non-crystalline In2O3–Ga2O3–BaO–Al2O3 (63.9 mol% In2O3, 15.7 mol% Ga2O3, 14.8 mol% BaO, 5.6 mol% Al2O3)
functional: ML-r²SCAN+rVV10
remark: a learned potential made the glass
formation energy E_f: -1.99 eV per atom